A fitted model's guesses for possibly hypothetical materials (not simulated directly).

1. Fm-3m YSe(100) on Fm-3m Co2MnGa(100): ML-r2SCAN+rVV10 (remark: this method failed a lab check) work of separation W_sep 2.26 J m⁻²